Neural-network predictions.

We ran ML-r2SCAN+rVV10 on zinc tungsten silicon oxide glass (W/(Zn+W+Si) = 0.27, Si/(Zn+W+Si) = 0.26) (remark: a learned potential made the glass) and found that its density is 4.95 g/cm^3. We ran ML-HSE06+SOC on Al₀.₁₈₇₅Ga₀.₈₁₂₅P₀.₅Sb₀.₅/CdSe, pseudomorphic on Ge(110) (remark: this method failed a lab check) and found that its valence-band edge of Al₀.₁₈₇₅Ga₀.₈₁₂₅P₀.₅Sb₀.₅ above that of CdSe is 0.88 eV. When orthorhombic PbHgO₂(100) (#74) is calculated with ML-r2SCAN, the E_surf is 0.19 J/m2. We ran ML-r2SCAN with HSE06 band edges on a lanthanum substitutional on strontium (LaSr) in cubic SrO (#225) (remark: further charges may be stable) and found that its (+1/0) defect level above the top of the valence band is 4.79 eV. When Rh in contact with 6H-SiC(0001) is calculated with ML-r2SCAN with HSE06 band edges (remark: this method failed a lab check), the n-type barrier height is 1.70 eV. When ML BiOBr/graphite is calculated with ML-r2SCAN+rVV10, the ideal work of separation (unrelaxed) is 0.26 J/m2. When an iron substitutional on titanium (FeTi) in monoclinic KLaTiSe₄ (#14) is calculated with ML-DD-RSH-CAM (remark: further charges may be stable), the acceptor ionization energy (0/-1) is 0.76 eV. When platinum dissolved at low concentration in hexagonal Mg (#194) is calculated with ML-r2SCAN, the ΔH_sol (elemental solute reference) is -1.73 eV. We ran ML-r2SCAN with hybrid band edges on a-TaO₂.₁₄N₀.₂₄/Si (remark: a learned potential made the glass; this method failed a lab check) and found that its ΔEc (Ta₁O₂.₁₄N₀.₂₄ minus Si) is 0.48 eV. We ran ML-r2SCAN on orthorhombic ZnCa₂WN₄ (#31) (remark: without LO-TO splitting) and found that its highest Γ-point phonon frequency is 906 1/cm. When Ti₃Ga in contact with InGaAs₂(001) is calculated with ML-r2SCAN, the energy per unit interface area is 0.01 J/m2. We ran ML-r2SCAN on rhombohedral K₃VO₃Se (#161) and found that its electron band mass is 10.2 m₀. We ran ML-r2SCAN+rVV10 on Be6GeP2O (P-4m2) and found that its shear elastic modulus is 86 GPa. When trigonal Mn₄Fe₅ (#164) is calculated with ML-r2SCAN, the plasma frequency is 3.18 eV. When tetragonal Al₅V₂Zn₅Ru₂ (#123) is calculated with ML-r2SCAN, the shear elastic modulus is 80 GPa. When Y in Ag at 900 K is calculated with ML-r2SCAN, the free energy of grain boundary segregation is -0.36 eV. When the Sn(100)/Li₂O(111) (antifluorite structure) interface is calculated with ML-r2SCAN+rVV10 with HSE06 band edges, the n-type barrier height is 5.09 eV. We ran ML-r2SCAN+rVV10 with HSE06 band edges on the orthorhombic CaBr₂(100)/hexagonal CdS(101̄0) interface and found that its valence-band edge of CaBr₂ above that of CdS is -0.90 eV. When orthorhombic Cs₂GeO₃(110) (#63) is calculated with ML-r2SCAN+rVV10, the IP is 3.39 eV. When In₀.₂₅Ga₀.₇₅As₀.₃₇₅Sb₀.₆₂₅/In₀.₁₈₇₅Ga₀.₈₁₂₅As₀.₄₃₇₅Sb₀.₅₆₂₅, pseudomorphic on GaSb(001) is calculated with ML-HSE06+SOC (remark: this method failed a lab check), the valence-band edge of In₀.₂₅Ga₀.₇₅As₀.₃₇₅Sb₀.₆₂₅ above that of In₀.₁₈₇₅Ga₀.₈₁₂₅As₀.₄₃₇₅Sb₀.₅₆₂₅ is 0.01 eV. When triclinic RbAl₃TeRuW₃O₁₅ (#2) is calculated with ML-r2SCAN, the estimated band-gap energy is 1.18 eV. When ZrB₁₂ in contact with α-Ga₂O₃(0001) is calculated with ML-r2SCAN, the energy per unit interface area is -0.82 J/m2. We ran ML-G0W0 with spin-orbit coupling on orthorhombic ZnAl₆SiP₈ (#44) and found that its estimated band-gap energy is 2.38 eV. We ran ML-r2SCAN with HSE06 band edges on SrVO₃ in contact with CdZnTe₂(001) (remark: this method failed a lab check) and found that its n-type barrier height is 0.73 eV.